Task: estimate the ML-DFT-r2SCAN result for Hf<sub>3</sub>SiC<sub>2</sub> (No. 194).
Answer: mean linear thermal expansion at 300 K 6.5 ppm/K

Task: estimate the ML-r2SCAN, quasi-harmonic to first order result for WZnSiN<sub>4</sub> (No. 7).
Answer: mean linear thermal expansion at 300 K by r2SCAN 2.5 10⁻⁶/K

Q: What does ML-r2SCAN, quasi-harmonic to first order give for IrCsTe<sub>2</sub> (No. 87)?
A: The mean linear thermal expansion at 300 K by r2SCAN is 16.3 10⁻⁶/K.

Q: What does ML-DFT-r2SCAN give for TaNiGe (Pnma)?
A: The mean linear thermal expansion at 300 K is 8.4 ppm/K.

Q: What does ML-r2SCAN, quasi-harmonic to first order give for Zr<sub>5</sub>B<sub>6</sub> (No. 65)?
A: The mean linear thermal expansion at 300 K by r2SCAN is 5.8 10⁻⁶/K.

Q: What does ML-r2SCAN+rVV10 give for N (No. 60)?
A: The mean linear thermal expansion at 300 K is 31.5 ppm/K.

Q: What does ML-r2SCAN+rVV10, quasi-harmonic to first order give for PdSiSe<sub>3</sub> (No. 128)?
A: The mean linear thermal expansion at 300 K by r2SCAN is 10.4 10⁻⁶/K.

Task: estimate the ML-DFT-r2SCAN result for Ti2Ni-type RhHf<sub>2</sub>.
Answer: mean linear thermal expansion at 300 K 7.4 ppm/K

Task: estimate the ML-DFT-r2SCAN result for FeCo3 (Fm-3m).
Answer: mean linear thermal expansion at 300 K 9.1 ppm/K

Q: What does ML-r2SCAN+rVV10 give for TlGeSe3 (P21/c)?
A: The mean linear thermal expansion at 300 K is 21.0 ppm/K.

Q: What does ML-r2SCAN, quasi-harmonic to first order give for Mg<sub>15</sub>CaO<sub>16</sub> (No. 65)?
A: The mean linear thermal expansion at 300 K by r2SCAN is 11.1 10⁻⁶/K.

Task: estimate the ML-r2SCAN, quasi-harmonic to first order result for AlZnPt<sub>3</sub>Ge<sub>5</sub> (No. 71).
Answer: mean linear thermal expansion at 300 K by r2SCAN 11.9 10⁻⁶/K

Task: estimate the ML-r2SCAN, quasi-harmonic to first order result for Ti6Ga2C3Bi2 (P-3m1).
Answer: mean linear thermal expansion at 300 K by r2SCAN 9.8 10⁻⁶/K

Task: estimate the ML-DFT-r2SCAN result for Au<sub>2</sub>CuTa (No. 123).
Answer: mean linear thermal expansion at 300 K 12.7 ppm/K

Task: estimate the ML-r2SCAN, quasi-harmonic to first order result for PdZrAs2 (R-3m).
Answer: mean linear thermal expansion at 300 K by r2SCAN 12.6 10⁻⁶/K

Task: estimate the ML-r2SCAN+rVV10 result for PuRbP<sub>2</sub>S<sub>7</sub> (No. 173).
Answer: mean linear thermal expansion at 300 K 17.5 ppm/K

Task: estimate the ML-r2SCAN, quasi-harmonic to first order result for Ga<sub>2</sub>MnS<sub>4</sub> (No. 82).
Answer: mean linear thermal expansion at 300 K by r2SCAN 7.3 10⁻⁶/K

Q: What does ML-r2SCAN, quasi-harmonic to first order give for BaY2O4 (Pnma)?
A: The mean linear thermal expansion at 300 K by r2SCAN is 9.7 10⁻⁶/K.

Task: estimate the ML-r2SCAN, quasi-harmonic to first order result for Rh<sub>3</sub>Bi<sub>3</sub>Na<sub>2</sub>Rb<sub>6</sub> (No. 194).
Answer: mean linear thermal expansion at 300 K by r2SCAN 28.5 10⁻⁶/K

Q: What does ML-DFT-r2SCAN give for HfTi3N4 (Pm-3m)?
A: The mean linear thermal expansion at 300 K is 7.8 ppm/K.

Task: estimate the ML-r2SCAN, quasi-harmonic to first order result for Bi<sub>2</sub>GaIn<sub>14</sub>Ba (No. 123).
Answer: mean linear thermal expansion at 300 K by r2SCAN 22.6 10⁻⁶/K

Task: estimate the ML-DFT-r2SCAN result for OsSc<sub>10</sub>Zr<sub>2</sub>O<sub>22</sub> (No. 14).
Answer: mean linear thermal expansion at 300 K 7.3 ppm/K

Task: estimate the ML-r2SCAN, quasi-harmonic to first order result for Nb<sub>4</sub>TaC<sub>4</sub> (No. 12).
Answer: mean linear thermal expansion at 300 K by r2SCAN 5.1 10⁻⁶/K

Q: What does ML-r2SCAN, quasi-harmonic to first order give for ZnRhMg<sub>2</sub> (No. 63)?
A: The mean linear thermal expansion at 300 K by r2SCAN is 14.5 10⁻⁶/K.

Q: What does ML-DFT-r2SCAN give for SnTiSc<sub>4</sub>RaO<sub>10</sub> (No. 4)?
A: The mean linear thermal expansion at 300 K is 8.1 ppm/K.

Q: What does ML-r2SCAN, quasi-harmonic to first order give for MnB<sub>2</sub> (No. 191)?
A: The mean linear thermal expansion at 300 K by r2SCAN is 8.1 10⁻⁶/K.

Q: What does ML-r2SCAN+rVV10, quasi-harmonic to first order give for Ti<sub>6</sub>CdN<sub>4</sub> (No. 63)?
A: The mean linear thermal expansion at 300 K by r2SCAN is 7.3 10⁻⁶/K.

Q: What does ML-DFT-r2SCAN give for ordered Al<sub>1.5</sub>Ga<sub>1.5</sub>Zn<sub>3.5</sub>Cd<sub>0.5</sub>Se<sub>7</sub> (No. 2)?
A: The mean linear thermal expansion at 300 K is 9.1 ppm/K.

Q: What does ML-r2SCAN, quasi-harmonic to first order give for MgSi<sub>3</sub> (No. 147)?
A: The mean linear thermal expansion at 300 K by r2SCAN is 10.5 10⁻⁶/K.

Q: What does ML-r2SCAN, quasi-harmonic to first order give for SnCu<sub>3</sub> (No. 59)?
A: The mean linear thermal expansion at 300 K by r2SCAN is 19.6 10⁻⁶/K.

Q: What does ML-DFT-r2SCAN give for V3NiPSe5 (P-3)?
A: The mean linear thermal expansion at 300 K is 13.6 ppm/K.

Q: What does ML-r2SCAN, quasi-harmonic to first order give for TlPd<sub>2</sub>Au (No. 194)?
A: The mean linear thermal expansion at 300 K by r2SCAN is 16.7 10⁻⁶/K.